Approximate values from a learned model:

[ML-r²SCAN] orthorhombic MoLaN3 (space group Pna2_1), (010) face: IP = 5.29 eV
[ML-r²SCAN] rhombohedral Li4NBr (space group R-3m): electron effective mass m* = 0.39 m₀